# Machine-learning estimates for real and hypothetical materials

| Formula | Space group | Theory | K0 [GPa] |
|---|---|---|---|
| In2Ti3O8Cl2 | Pbcn | ML-r²SCAN | 85 |